Estimated by a model fitted to DFT

Q: What does ML-predicted HSE06 give for a complex of copper on the gallium site and a manganese atom at an interstitial site in wurtzite GaN (remark: shallow levels aren't counted)?
A: The ε(0/-1) − E_V is 2.53 eV.